Surrogate-model predictions

At the ML-r²SCAN level, zirconium interstitial migration in GaN (+2 charge state) shows a migration barrier of 1.73 eV.

According to ML-estimated HSE06, the arsenic–chlorine complex (As<sub>C</sub>–Cl<sub>i</sub>) in 3C-SiC in F-43m has a binding energy ((As<sub>C</sub>–Cl<sub>i</sub>)<sup>2+</sup> from As<sub>C</sub><sup>+</sup> + Cl<sub>i</sub><sup>+</sup>, positive if bound) of -0.49 eV.